Estimates for ideal, clean interfaces

surrogate r²SCAN+rVV10 run on F-43m NiMnSb(110) on P42/mnm TiO2(110) (remark: this method failed a lab check: work of separation) finished: work of separation = 1.15 J/m²
surrogate r²SCAN+rVV10 run on BaAg5(10-10) on top of AlO2H(100) (remark: this method failed a lab check: work of separation) finished: work of separation = 0.66 J/m²
surrogate r²SCAN+rVV10 run on P4/mbm Nb3B2(100) on Pnma LaLuO3(001) (remark: this method failed a lab check: work of separation) finished: work of separation = 2.11 J/m²
surrogate r²SCAN+rVV10 run on SrNb4O6(001) on top of AlInP2(001) [zincblende (100)] (remark: this method failed a lab check: work of separation) finished: work of separation = 1.32 J/m²
surrogate r²SCAN+rVV10 run on Pm-3m Pd3Sn(100) on Fm-3m Cu(110) finished: work of separation = 3.42 J/m²
surrogate r²SCAN+rVV10 run on Cr5B3(101) on top of scandium monoselenide (100) finished: work of separation = 2.53 J/m²
surrogate r²SCAN+rVV10 run on osmium(10-11) on top of palladium tetrafluoride (010) (remark: this method failed a lab check: work of separation) finished: work of separation = 4.26 J/m²
surrogate r²SCAN+rVV10 run on Pd2B(101) on top of rhenium(10-11) finished: work of separation = 4.72 J/m²
surrogate r²SCAN+rVV10 run on K3OI(110) on top of magnesium hydride (100) finished: work of separation = 0.26 J/m²
surrogate r²SCAN+rVV10 run on TaRu(111) on top of NbIr(101) finished: work of separation = 4.48 J/m²
surrogate r²SCAN+rVV10 run on Zr2InN(10-10) on top of erbium oxyselenide (0001) (remark: this method failed a lab check: work of separation) finished: work of separation = 1.14 J/m²
surrogate r²SCAN+rVV10 run on Ni5Ge3(110) on top of Rb2PtC2(10-10) (remark: this method failed a lab check: work of separation) finished: work of separation = 0.66 J/m²
surrogate r²SCAN+rVV10 run on ThNi2(10-10) on top of titanium dioxide (101) (I41/amd) (remark: this method failed a lab check: work of separation) finished: work of separation = 1.89 J/m²
surrogate r²SCAN+rVV10 run on R-3m Sr2NBr(10-14) on P4/nmm PbClF(001) finished: work of separation = 0.62 J/m²
surrogate r²SCAN+rVV10 run on Pm-3m LuPd(110) on Pnma SrCaSi(001) (remark: this method failed a lab check: work of separation) finished: work of separation = 1.4 J/m²
surrogate r²SCAN+rVV10 run on TaRu(101) on top of Pd16S7(110) finished: work of separation = 3.96 J/m²
surrogate r²SCAN+rVV10 run on R-3m B13C2(0001) on Fm-3m Ar(111) (remark: this method failed a lab check: work of separation) finished: work of separation = 0.18 J/m²
surrogate r²SCAN+rVV10 run on Cu15Si4(100) on top of Ti3AlC(100) finished: work of separation = 3.1 J/m²
surrogate r²SCAN+rVV10 run on P-31m Ta2N(10-10) on I4/mcm Zr2Ni(101) finished: work of separation = 4.39 J/m²
surrogate r²SCAN+rVV10 run on Pm-3m Ni3Si(111) on P63/mmc Co(0001) finished: work of separation = 4.84 J/m²
surrogate r²SCAN+rVV10 run on I222 Ag2BaSnS4(100) on R-3m NaN3(01-12) finished: work of separation = 0.33 J/m²
surrogate r²SCAN+rVV10 run on zinc telluride (110) on top of copper tantalum sulfide (110) finished: work of separation = 0.53 J/m²
surrogate r²SCAN+rVV10 run on Pm-3n W(100) on P213 PtAl(111) finished: work of separation = 4.68 J/m²
surrogate r²SCAN+rVV10 run on pentatitanium trisilicide (10-10) on top of antimony trisulfide (101) (remark: this method failed a lab check: work of separation) finished: work of separation = 3.11 J/m²
surrogate r²SCAN+rVV10 run on copper cadmium tin sulfide (001) on top of monoclinic alumina(100) finished: work of separation = 0.41 J/m²
surrogate r²SCAN+rVV10 run on rhenium(0001)/potassium bromide (001) (remark: this method failed a lab check: a work of adhesion's change between two substrates) finished: work of separation = 0.47 J/m²
surrogate r²SCAN+rVV10 run on terbium phosphate (110) on top of zirconium silicate (110) finished: work of separation = 1.43 J/m²
surrogate r²SCAN+rVV10 run on niobium monoboride (010) on top of Ta2Se3(10-1) finished: work of separation = 2.26 J/m²
surrogate r²SCAN+rVV10 run on FeCo(110) on top of strontium metaniobate (010) (remark: this method failed a lab check: work of separation) finished: work of separation = 1.29 J/m²
surrogate r²SCAN+rVV10 run on Tl(0001) on Li2O(111) (antifluorite structure) (remark: this method failed a lab check: a work of adhesion's change between two substrates) finished: work of separation = 0.39 J/m²
surrogate r²SCAN+rVV10 run on P42/mnm TiO2(100) on P-421m AgYTe2(100) finished: work of separation = 0.71 J/m²
surrogate r²SCAN+rVV10 run on vanadium aluminum carbide (10-10) on top of cadmium germanium arsenide (110) (remark: this method failed a lab check: work of separation) finished: work of separation = 1.3 J/m²